Calculated results with some random noise added

Q: What does approximate hybrid DFT (HSE06) give for the fluorine–oxygen complex (F_O–O_i) in ferroelectric orthorhombic HfO2 (remark: the host may rearrange around F_O–O_i(+1); F_O–O_i(-1) has rearranged away from the named sites)?
A: The (−/+) charge transition level below the CBM is 4.32 eV.

Q: What does approximate DFT (r2SCAN) give for diffusion of interstitial carbon in ordered zinc-blende In0.5Ga0.5As (No. 115) (q = +2)?
A: The migration barrier within the (0 0 1) plane is 0.86 eV.

Task: estimate the approximate hybrid DFT (HSE06) result for N on C's site next to O on C's site in 4H-SiC (P63mc).
Answer: (2+/3+) charge transition level below the CBM 1.45 eV

Q: What does approximate hybrid DFT (HSE06) give for the carbon–hydrogen complex (C_N–H_i) in β-Si3N4?
A: The (0/2+) charge transition level below the CBM is 5.7 eV.

Task: estimate the approximate hybrid DFT (HSE06) result for C on Si's site next to interstitial Cl in diamond cubic Si (Fd-3m) (remark: the host may rearrange around C_Si–Cl_i(0)).
Answer: (−/0) charge transition level below the CBM 0.24 eV

Q: What does approximate hybrid DFT (HSE06) give for the hafnium–silicon complex (Hf_Al–Si_Al) in theta-Al2O3 (No. 12)?
A: The pairing energy for Hf_Al^{-} + Si_Al^{-} ⇌ (Hf_Al-Si_Al)^{2-} (> 0 is attractive) is 1.27 eV.

Task: estimate the approximate hybrid DFT (HSE06) result for the hafnium–hafnium complex (Hf_La–Hf_La) in hexagonal La2O3.
Answer: (2−/0) charge transition level above the VBM 4.63 eV

Q: What does approximate hybrid DFT (HSE06) give for the boron–nitrogen complex (B_Si–N_O) in quartz (SiO2) (No. 154)?
A: The pairing energy for Fermi level at the conduction band minimum (> 0 is attractive) is -1.94 eV.

Task: estimate the approximate hybrid DFT (HSE06) result for the manganese–vacancy complex (Mn_Ga–V_Ga) in wurtzite GaN.
Answer: (0/+) charge transition level above the VBM 1.19 eV

Q: What does approximate hybrid DFT (HSE06) give for C on As's site next to Si on B's site in cubic BAs (F-43m)?
A: The pairing energy for C_As^{-} + Si_B^{+} ⇌ (C_As-Si_B)^{0} (> 0 is attractive) is 1.67 eV.

Q: What does approximate hybrid DFT (HSE06) give for the tin–tin complex (Sn_In–Sn_In) in ZnGaInO4 (No. 10) (an ordered alloy)?
A: The pairing energy for neutral pair from neutral constituents (> 0 is attractive) is -0.84 eV.

Task: estimate the approximate hybrid DFT (HSE06) result for the chlorine–yttrium complex (Cl_O–Y_Zr) in m-ZrO2.
Answer: pairing energy for neutral pair from neutral constituents (> 0 is attractive) 4.57 eV

Task: estimate the approximate DFT (r2SCAN) result for Al migration by the interstitial mechanism in Ge (Fd-3m) (diamond-cubic, charge +1).
Answer: 3D migration barrier 0.97 eV

Q: What does approximate hybrid DFT (HSE06) give for C on O's site next to Y on Hf's site in HfZrO4 (Pc) (an ordered alloy)?
A: The pairing energy for C_O^{0} + Y_Hf^{-} ⇌ (C_O-Y_Hf)^{-} (> 0 is attractive) is -0.17 eV.

Task: estimate the approximate hybrid DFT (HSE06) result for the tin–vacancy complex (Sn_Ga–V_Ga) in zinc-blende GaAs (No. 216) (remark: Sn_Ga–v_Ga can rearrange into a lower defect; v_Ga can rearrange into a lower defect).
Answer: pairing energy for Sn_Ga^{+} + V_Ga^{3-} ⇌ (Sn_Ga-V_Ga)^{2-} (> 0 is attractive) 0.38 eV

Task: estimate the approximate DFT (r2SCAN) result for diffusion of interstitial phosphorus in β-Ga2O3 (No. 12) (q = +5) (remark: In r2SCAN a form with the displaced host atom further from the guest, or the host further rearranged, lies up to 0.2 eV below the lowest compact form).
Answer: migration energy along [0 1 0] 2.27 eV

Q: What does approximate hybrid DFT (HSE06) give for Be on Al's site next to Ge on Al's site in wurtzite AlN (P63mc)?
A: The (2−/0) charge transition level above the VBM is 4.71 eV.

Q: What does approximate hybrid DFT (HSE06) give for the fluorine–fluorine complex (F_O–F_O) in zircon (ZrSiO4) (remark: F_O–F_O(0) has rearranged away from the named sites; the host may rearrange around F_O–F_O(0); the host may rearrange around F_O(-1))?
A: The pairing energy for F_O^{-} + F_O^{+} ⇌ (F_O-F_O)^{0} (> 0 is attractive) is 0.79 eV.

Task: estimate the approximate hybrid DFT (HSE06) result for Ca on Y's site next to F on O's site in cubic Y2O3 (Ia-3).
Answer: pairing energy for neutral pair from neutral constituents (> 0 is attractive) 5.52 eV

Task: estimate the approximate hybrid DFT (HSE06) result for the oxygen–hydrogen complex (O_S–H_i) in molybdenite (MoS2) (No. 194).
Answer: (0/+) charge transition level above the VBM 1.47 eV